Surrogate-model predictions

At the ML-r2SCAN+rVV10 level, TiAl₃ (001)/TiO₂ (112) (I4₁/amd) (remark: this method failed a lab check: work of separation) shows an ideal work of separation (W_sep) of 1.9 J m⁻².
At the ML-r2SCAN+rVV10 level, Pt₅Se₄ (001)/Ti₂GaN (10-10) shows an ideal work of separation (W_sep) of 1.6 J m⁻².
At the ML-r2SCAN+rVV10 level, LaMg₃ (111)/Li (110) shows an ideal work of separation (W_sep) of 1.2 J m⁻².
At the ML-r2SCAN+rVV10 level, I-42d AgGaS2(101) on P42/mnm GeO2(100) shows an ideal work of separation (W_sep) of 0.3 J m⁻².
According to ML-r2SCAN+rVV10, NbSi₂ (0001)/WB₂ (0001) has an ideal work of separation (W_sep) of 5.2 J m⁻².
At the ML-r2SCAN+rVV10 level, YSi (010)/hexagonal GaN (0001)A (remark: this method failed a lab check: work of separation) shows an ideal work of separation (W_sep) of 3.1 J m⁻².
At the ML-r2SCAN+rVV10 level, Rh (110)/HfSi (110) shows an ideal work of separation (W_sep) of 5.4 J m⁻².
According to ML-r2SCAN+rVV10, CuTe (001)/Na₃OCl (100) (remark: this method failed a lab check: work of separation) has an ideal work of separation (W_sep) of 0.4 J m⁻².
According to ML-r2SCAN+rVV10, P213 RuSi(100) on F-43m CdTe(110) has an ideal work of separation (W_sep) of 1.1 J m⁻².
According to ML-r2SCAN+rVV10, FeSi₂ (010)/TeO₂ (100) has an ideal work of separation (W_sep) of 1.8 J m⁻².
At the ML-r2SCAN+rVV10 level, BiI₃ (0001)/Sm₂O₂S (0001) shows an ideal work of separation (W_sep) of 0.3 J m⁻².
At the ML-r2SCAN+rVV10 level, Ag₃Sn (100)/Hf₂Si (211) shows an ideal work of separation (W_sep) of 2.6 J m⁻².